HgPbYb [No. 15] | ML-DFT (r2SCAN) | estimated band-gap energy: 0.00 eV
Na2CuSiO4 [C2/c] | ML-DFT (r2SCAN) | estimated band-gap energy: 1.53 eV
CaGaMg₂ [No. 63] | ML-DFT (r2SCAN) | estimated band-gap energy: 0.00 eV
Bi₄CMgZr₂ [No. 194] | ML-DFT (r2SCAN) | estimated band-gap energy: 0.00 eV